These calculated values have been blurred a little, so none is exact.

Using approximate r²SCAN, we find that the binding energy for (F_C–Ge_Si)′ formed from F_C′ + Ge_Si× (> 0 is attractive) for the F-Ge pair (F_C–Ge_Si) in 4H-silicon carbide is 0.72 eV.
For the N-N pair (N_O–N_O) in alpha-alumina (R-3c, rhombohedral), the (0/-1) charge transition level above the VBM at the approximate r²SCAN level of theory is about 3.30 eV.
What does approximate HSE06 give for the (+7/+5) charge transition level below the CBM of the C-H pair (C_O–H_i) in sapphire (alumina) (remark: C_O–H_i(+7) may not be converged; C_O–H_i(+5) may not be converged; the host may rearrange around C_O–H_i(+5))? 7.60 eV.
Estimated φ_Bp for NbGa3(112) on a triclinic HfZrO4(001) [baddeleyite (001)] substrate (remark: this method failed a lab check: a barrier's change between two metals on one substrate) (approximate r2SCAN+rVV10 with HSE06 band edges): 3.57 eV.
Approximate r²SCAN energy for Ge-site substitution in the Si0.5Ge0.5 interior with respect to the main interfacial site for B in place of Ge or Si at the interface of Si0.5Ge0.5 on Si(111) (1.95×10¹⁴ per cm²) (remark: the alloy is an ordered stand-in): about 0.00 eV.
System: the MoTe2/WSe2 vdW heterojunction (remark: this method failed a lab check: barrier for holes); functional: approximate r2SCAN+rVV10 with HSE06 band edges; VBM of WSe2 relative to MoTe2: about -0.30 eV.
Our approximate r²SCAN estimate of the (2 0 -1) in-plane migration barrier (upper bound) for diffusion of interstitial Ni in θ-alumina (neutral) is about 2.67 eV.
As for the C-Te pair (C_As–Te_As) in zinc-blende gallium arsenide (F-43m, cubic), the binding energy for p-type limit, E_F = E_v (> 0 is attractive) with approximate HSE06 comes out at about 0.3 eV.
